Estimates only: a machine-learned model predicted what each named method would give, and no value below is a calculation or measurement. Some random noise has been added.

What does ML-r2SCAN give for the dopant segregation energy (positive if the dopant prefers the semiconductor interior to every interface site) of Te substituting for Si at the interface that Si(001) forms with Nb (remark: an idealized interface)? about -1.63 eV.
The segregation energy (final minus initial energy as the dopant leaves the semiconductor interior for the best interface site) obtained with ML-r2SCAN for the Sc_i defect placed at the amorphous Si0.7Ge0.3O2-on-Si(001) interface (remark: an idealized interface; a learned potential made the glass) is -3.80 eV.
Based on ML-r2SCAN, the segregation energy (best interface site versus semiconductor bulk, negative values favour pile-up) for an interface between W and Ge(001) containing a single As atom replacing Ge (remark: an idealized interface) is estimated at -1.4 eV.
System: the Cl interstitial at the interface of Si3Ge(001) with an overlayer of amorphous Al2O3 (remark: an idealized interface; a learned potential made the glass); functional: ML-r2SCAN; best-site segregation energy (interface minus semiconductor interior): -2.4 eV.
The energy of segregation (dopant at the optimal interface site minus dopant in the semiconductor) that ML-r2SCAN assigns to one Al atom in place of a host Si atom at the interface that SiGe(110) forms with Ni2Si (remark: an idealized interface) is -1.0 eV.
For Se on a host lattice site at the junction of Tm and SiGe(110) (remark: an idealized interface), the interfacial dopant segregation energy at the ML-r2SCAN level of theory is -3.3 eV.
The ML-r2SCAN data give the solute segregation energy (energy with the dopant at its preferred interface site less that with it in the semiconductor) for interstitial Al at the plane of contact between amorphous TaYO4 and Si(001) (remark: an idealized interface; a learned potential made the glass) as about -2.5 eV.
System: an interstitial Cu atom at the interface of amorphous Zn0.7Zr0.3O1.3 on Si(001) (remark: an idealized interface; a learned potential made the glass); functional: ML-r2SCAN; dopant segregation energy (positive if the dopant prefers the semiconductor interior to every interface site): -0.63 eV.
The entry for Se on a host lattice site at the boundary between Si(001) and a film of amorphous Sc0.8Y0.2O1.5 (remark: an idealized interface; a learned potential made the glass) records the ML-r2SCAN segregation energy (negative when the best interface site is more stable than a site inside the semiconductor) as about -0.6 eV.
According to ML-r2SCAN, the segregation energy per dopant atom for a single Li interstitial at the Si(110) face beneath a layer of NbPt2 (remark: an idealized interface) equals -0.9 eV.
Note that the ML-r2SCAN segregation energy per atom (most stable interface position minus a position inside the semiconductor) for the Co_i defect at the interface of Si(001) with an overlayer of Re (hcp) (remark: an idealized interface) is -3.0 eV.
Note that the ML-r2SCAN bulk-to-interface segregation energy for the Pd_i defect at the junction of Pd (fcc) and Ge(001) (remark: an idealized interface) is about -1.26 eV.
As for a substitutional N atom at the interface between RhSn (relaxed from COD 1538742) and Si(111) (remark: an idealized interface), the interfacial segregation energy (energy at the preferred interface site, taking the semiconductor interior as zero) with ML-r2SCAN comes out at -2.13 eV.
For Si on a host lattice site at the buried interface of FeGe-covered Ge(001) (remark: an idealized interface), the dopant segregation energy (positive if the dopant prefers the semiconductor interior to every interface site) at the ML-r2SCAN level of theory is about -0.2 eV.
According to ML-r2SCAN, the interface segregation energy (lowest-energy interface site minus semiconductor bulk site) for interstitial Cr sitting between the Mo film and the Ge(001) surface (remark: an idealized interface) equals about -1.46 eV.
The entry for an extra N atom between lattice sites at the buried interface of NiGa (CsCl type)-covered Si(111) (remark: an idealized interface) records the ML-r2SCAN segregation energy per atom (most stable interface position minus a position inside the semiconductor) as -1.3 eV.
